ML estimates for real and hypothetical materials (not calculations)

[ML-HSE06 on a learned potential's paths] Sc(CH3PO3)F·H2O [P2_12_12_1, orthorhombic], H vacancy (V_H) diffusion, ion charge: 1, path: the easiest: migration barrier = 0.50 eV
[ML-r2SCAN on a learned potential's paths] MgGeP2 [I-42d], Mg migration by the interstitial mechanism, charge: 2, path: the easiest: migration barrier = 0.44 eV
[ML-r2SCAN on a learned potential's paths] Sr2Bi2Se5 [Pnma], Sr migration by the vacancy mechanism, charge: 2, path: the easiest: migration barrier = 1.23 eV
[ML-HSE06 on a learned potential's paths] Ba7CaTi8O24 [I4mm], Ba migration by the vacancy mechanism, charge: 2, path: the easiest: migration barrier = 4.33 eV